Estimates from a network trained on simulations (not first-principles results)

crystal; symmetry; system; theory; remark; result
KHoS2 (0001) grown on ZnSiAs2 (101); -; -; ML-r²SCAN+rVV10 with HSE06 band edges; 4f levels left out; valence-band offset (film minus the substrate) 0.66 eV
Li6NiH8; P3, no. 143; H interstitial; ML-r²SCAN with HSE06 band edges; further charges may be stable; (+/0) donor level above the valence band 1.25 eV
Er2Sr2Sn; P4/mbm, no. 127; (100) surface plane; ML-r2SCAN; -; work function 2.65 eV
SrZnOSe; Cmc21, no. 36; -; ML-r2SCAN; -; electron effective mass m* 0.242 m_e
Be4Fe9Co6Si10Ni9; I4/mmm, no. 139; -; ML-r2SCAN; -; bare plasma frequency ω_pl 3.19 eV
niobium stannide; Pm-3n, no. 223; -; ML-r2SCAN; -; α_V/3 at 300 K 7.7 ppm/°C
K2RbLuTiMn2S7; P4/nmm, no. 129; -; ML-r²SCAN+rVV10; -; hole effective mass 2.02 m_e
Mg2CrMoO6; P21/c; -; ML-r²SCAN+U; -; electron effective mass m* 1.57 m_e
KMgBi; P63/mmc, no. 194; K vacancy migration, ion charge: 2, path: the easiest; ML-r²SCAN on a learned potential's paths; -; diffusion energy barrier 0.53 eV
CdSe/Hg0.625Mg0.375Se0.5Te0.5 on InP(001); -; -; ML-HSE06 with spin–orbit coupling; this method failed a lab check; valence-band offset (first layer minus the second layer) -0.70 eV
Tl2HfTe3; P21/m, no. 11; Se on the Te site; ML-r²SCAN+rVV10 with HSE06 band edges; further charges may be stable; (0/-) acceptor level above the valence band 0.80 eV
ThFe2Co2B; Cmm2; Th and Co on each other's sites, charge: 0; ML-r2SCAN; -; energy required to interchange two atoms on nearby lattice sites 3.36 eV
rhombohedral Ga2O3 (01-12) with a cubic C (100) overlayer; -; -; ML-r²SCAN+rVV10; this method failed a lab check; work of separation (WoS) 3.46 J/m²
Sc2ZrRu3; P4/mmm; -; ML-r2SCAN; -; compression modulus 166 GPa
Mg2CIrN4; Pmn21, no. 31; -; ML-r2SCAN; -; average lattice thermal conductivity κ_L at 300 K without isotope scattering (Boltzmann transport equation, r2SCAN) 13.0 W m-1 K-1
ZnS0.75Se0.25/GaAs on GaAs(110); -; -; ML-HSE06 with spin–orbit coupling; this method failed a lab check; valence-band offset (first layer minus the second layer) -1.25 eV